Cu2Al2Te3Se (C2), interstitial H, in the growth that favours it most by ML-r²SCAN+rVV10 with HSE06 band edges (remark: further charges may be stable) -> defect formation energy at mid-gap 1.4 eV
YInO3 (R3c), N on O's site by an ML model of the study of a defect (r²SCAN, against HSE06's band edges) (remark: further charges may be stable) -> mid-gap defect formation energy in the most favourable chemical-potential limit 3.0 eV
Cs2Mg3S4 (Ibam), Cs vacancy, in the growth that favours it most by ML-r²SCAN+rVV10 with HSE06 band edges (remark: further charges may be stable) -> defect formation energy at mid-gap 0.1 eV
cubic GaAs (gallium arsenide) (No. 216), Zn dopant on an As site, in the growth environment that most promotes this defect by ML-r²SCAN with HSE06 band edges (remark: further charges may be stable) -> defect formation energy at mid-gap 2.0 eV
orthorhombic HgCd₂BeTe₄ (No. 25), Cd-on-Hg antisite, in the growth environment that most promotes this defect by ML-r²SCAN+rVV10 with HSE06 band edges (remark: further charges may be stable) -> defect formation energy at mid-gap -0.1 eV
tetragonal Ge₃Si (No. 115), As dopant on a Si site by an ML model of the study of a defect (r²SCAN, against HSE06's band edges) (remark: further charges may be stable) -> mid-gap defect formation energy in the most favourable chemical-potential limit 0.6 eV
B (Cmce), interstitial B, in the growth that favours it most by ML-r²SCAN+rVV10 with HSE06 band edges (remark: further charges may be stable) -> defect formation energy at mid-gap 3.8 eV
Ca2IrSi8O20 (I422), Sc on Si's site, in the growth that favours it most by ML-r²SCAN with HSE06 band edges (remark: further charges may be stable) -> defect formation energy at mid-gap 1.9 eV
orthorhombic SrGe₂B₂O₈ (No. 62), La dopant on a Sr site, in the growth environment that most promotes this defect by ML-r²SCAN with HSE06 band edges (remark: further charges may be stable) -> defect formation energy at mid-gap -0.2 eV
tetragonal LiIn₂AlSb₂Te₂ (No. 113), F interstitial by an ML model of the study of a defect (r²SCAN+rVV10, against HSE06's band edges) (remark: further charges may be stable) -> mid-gap defect formation energy in the most favourable chemical-potential limit 1.6 eV
cubic Ga₈SbAs₇ (No. 216), Hg dopant on a Ga site by an ML model of the study of a defect (r²SCAN, against HSE06's band edges, with one trapped carrier's self-interaction removed) (remark: further charges may be stable) -> mid-gap defect formation energy in the most favourable chemical-potential limit 0.7 eV
orthorhombic RbNa₂BO₃ (No. 59), Ba dopant on a Rb site, in the growth environment that most promotes this defect by ML-r²SCAN with HSE06 band edges (remark: further charges may be stable) -> defect formation energy at mid-gap -0.1 eV
triclinic Hg₄ZnTe₅ (No. 1), Te-on-Hg antisite, in the growth environment that most promotes this defect by ML-r²SCAN+rVV10 with HSE06 band edges (remark: further charges may be stable) -> defect formation energy at mid-gap 1.2 eV
Ba2CuUS5 (Cmc21), F on S's site, in the growth that favours it most by ML-r²SCAN with HSE06 band edges (remark: further charges may be stable) -> defect formation energy at mid-gap 0.6 eV
rhombohedral RbSmO₂ (No. 166), C dopant on an O site, in the growth environment that most promotes this defect by ML-r²SCAN with HSE06 band edges (remark: further charges may be stable) -> defect formation energy at mid-gap 4.7 eV
triclinic Ba₈Al₁₀O₅(BO₃)₁₂ (No. 2), Be dopant on a B site, in the growth environment that most promotes this defect by ML-r²SCAN with HSE06 band edges (remark: further charges may be stable) -> defect formation energy at mid-gap 0.6 eV
tetragonal YZnAsO (No. 129), Sr dopant on an Y site, in the growth environment that most promotes this defect by ML-r²SCAN with HSE06 band edges (remark: further charges may be stable) -> defect formation energy at mid-gap -0.1 eV
orthorhombic BaHo₂P₄O₁₀ (No. 29), Ba vacancy by an ML model of the study of a defect (r²SCAN, against HSE06's band edges, with one trapped carrier's self-interaction removed) (remark: further charges may be stable) -> mid-gap defect formation energy in the most favourable chemical-potential limit 0.6 eV
wurtz-stannite Ag₂CdSiS₄, Cu dopant on an Ag site by an ML model of the study of a defect (r²SCAN, against HSE06's band edges) (remark: further charges may be stable) -> mid-gap defect formation energy in the most favourable chemical-potential limit 0.1 eV
BaZr(PO4)2 (C2/m), O vacancy, in the growth that favours it most by ML-r²SCAN with HSE06 band edges (remark: further charges may be stable) -> defect formation energy at mid-gap 1.0 eV
tetragonal K₂Zn₃Se₄ (No. 115), Ir dopant on a Se site by an ML model of the study of a defect (r²SCAN, against HSE06's band edges) (remark: further charges may be stable) -> mid-gap defect formation energy in the most favourable chemical-potential limit 2.4 eV
MgHg3Se4 (P-43m), interstitial Li by an ML model of the study of a defect (r²SCAN+rVV10, against HSE06's band edges) (remark: further charges may be stable) -> mid-gap defect formation energy in the most favourable chemical-potential limit -0.2 eV
triclinic TiMo₂Se₄ (No. 2), Ti vacancy, in the growth environment that most promotes this defect by ML-r²SCAN with HSE06 band edges (remark: further charges may be stable) -> defect formation energy at mid-gap 1.0 eV
rhombohedral CaGeO₃ (calcium metagermanate) (No. 148), Ge-on-Ca antisite, in the growth environment that most promotes this defect by ML-r²SCAN with HSE06 band edges (remark: further charges may be stable) -> defect formation energy at mid-gap 0.7 eV